{"formula": "Cu4Al", "sg": "P213", "case": "(111) surface", "xc": "ML-RPBE", "RPBE ΔE_ads(*H) [eV]": -0.3}
{"formula": "monoclinic Ba2Tl6CdCu3Sb2F26", "sg": "P21/c, no. 14", "xc": "ML-HSE06 hybrid DFT", "estimated bandgap [eV]": 3.1}